Estimates for ideal, clean interfaces

ML-r2SCAN+rVV10 run on cubic CoSi2(110)/antifluorite K2S(111) (remark: this method failed a lab check: work of separation) finished: interface separation energy = 0.44 J/m²
ML-r2SCAN+rVV10 run on hexagonal LaCu2(10-11)/α-Ta(100) finished: interface separation energy = 2.89 J/m²
ML-r2SCAN+rVV10 run on Pbcn V2C(110) on Im-3m Fe(110) finished: interface separation energy = 4.73 J/m²
ML-r2SCAN+rVV10 run on Ca(001) in contact with molybdenum disilicide-type MoSi2(001) (remark: this method has passed no lab check, and failed one on pairs that react) finished: work of interfacial separation per unit area = 2.49 J/m²
ML-r2SCAN+rVV10 run on I41/amd Sn(100) on C2/m Gd3BiO3(001) (remark: this method failed a lab check: work of separation) finished: interface separation energy = 0.87 J/m²
ML-r2SCAN+rVV10 run on Pm-3m YbIn(110) on P42/mnm MgH2(101) (remark: this method failed a lab check: work of separation) finished: interface separation energy = 1.04 J/m²
ML-r2SCAN+rVV10 run on CsCl-type PrCd(111)/palmierite-type Sr3V2O8(0001) (remark: this method failed a lab check: work of separation) finished: interface separation energy = 1.51 J/m²
ML-r2SCAN+rVV10 run on Rh(111) in contact with Fe2P-type Pd2Si(0001) (remark: this method has passed no lab check, and failed one on pairs that react) finished: work of interfacial separation per unit area = 3.58 J/m²
ML-r2SCAN+rVV10 run on pyrochlore Bi2Ru2O7(110)/hexagonal Nb3Se4(10-10) finished: interface separation energy = 2.3 J/m²
ML-r2SCAN+rVV10 run on trigonal Pr2O3(01-11)/tetragonal Bi2O2Te(101) finished: interface separation energy = 1.11 J/m²
ML-r2SCAN+rVV10 run on Im-3m Li(100) on Pa-3 PtP2(100) (remark: this method failed a lab check: work of separation) finished: interface separation energy = 2.52 J/m²
ML-r2SCAN+rVV10 run on hexagonal ZrNi3(10-10)/tetragonal Nb5Se4(100) finished: interface separation energy = 1.62 J/m²
ML-r2SCAN+rVV10 run on cubic Xe(110)/orthorhombic BeSiN2(100) finished: interface separation energy = 0.21 J/m²
ML-r2SCAN+rVV10 run on tetragonal Nb5Si3(100)/scheelite CaWO4(001) (remark: this method failed a lab check: work of separation) finished: interface separation energy = 1.68 J/m²
ML-r2SCAN+rVV10 run on tetragonal YB4(110)/α-W(110) finished: interface separation energy = 4.47 J/m²
ML-r2SCAN+rVV10 run on cubic ZrRh3(100)/rhombohedral Cs2O(10-14) (remark: this method failed a lab check: work of separation) finished: interface separation energy = 1.07 J/m²